Estimated by a model fitted to DFT

Q: What does ML-HSE06 give for the Hf_Ge-Co_i complex in quartz-type GeO2 (remark: shallow levels aren't counted)?
A: The ε(+1/-1) − E_V is 4.93 eV.

Q: What does ML-predicted HSE06 give for interstitial Cr next to interstitial Cu in monoclinic Ga2O3 (remark: shallow levels aren't counted)?
A: The transition level for +2/+1 relative to the VBM is 3.28 eV.

Q: What does estimated HSE06 give for P substituting for O beside Al replacing a Sn atom in rutile SnO2 (space group P42/mnm) (remark: shallow levels aren't counted)?
A: The 0/-1 level, VBM-referenced is 2.54 eV.

Task: estimate the estimated HSE06 result for Mo on the In sublattice immediately neighbouring the As-on-P substitution in zinc-blende InP (space group F-43m) (remark: shallow levels aren't counted).
Answer: E(+3/+2) − E_VBM 0.12 eV

Q: What does surrogate HSE06 give for a single Re atom replacing Si immediately neighbouring a single Li interstitial in β-Si3N4 (remark: shallow levels aren't counted)?
A: The location of ε(+2/+1) above the valence band edge is 2.05 eV.

Task: estimate the estimated HSE06 result for the V_O-Cu_i complex in monoclinic HfO2 (space group P21/c) (remark: shallow levels aren't counted).
Answer: (0/-1) level measured from the valence band maximum 4.93 eV

Task: estimate the ML-predicted HSE06 result for gallium at a silicon site next to a platinum atom occupying a silicon site in zinc-blende SiGe (space group F-43m) (an ordered alloy) (remark: shallow levels aren't counted).
Answer: ε(0/-1) above the valence band maximum 0.38 eV

Task: estimate the estimated HSE06 result for a complex of one Cl atom in an interstitial position and N at a site normally held by O at nearest-neighbour separation in bixbyite In2O3 (remark: shallow levels aren't counted).
Answer: +5/+4 thermodynamic level (from VBM) 0.67 eV

Q: What does ML-estimated HSE06 give for a complex of one Ge atom in place of a host Si atom and Cu substituting for Si at nearest-neighbour separation in α-quartz SiO2 (space group P3221) (remark: shallow levels aren't counted)?
A: The location of ε(-2/-3) above the valence band edge is 4.96 eV.

Q: What does ML-HSE06 give for As on N's site next to interstitial H in wurtzite AlN (space group P63mc) (remark: shallow levels aren't counted)?
A: The ε(+2/+1) above the valence band maximum is 0.51 eV.

Q: What does surrogate HSE06 give for a complex of one Zn atom in place of a host Ga atom and a single K atom replacing Ga at nearest-neighbour separation in zinc-blende GaAs (remark: shallow levels aren't counted)?
A: The ε(0/-1) − E_V is 0.18 eV.

Task: estimate the ML-HSE06 result for the S_O-Fe_i pair in wurtzite BeO (remark: shallow levels aren't counted).
Answer: ε(+2/+1) − E_V 3.7 eV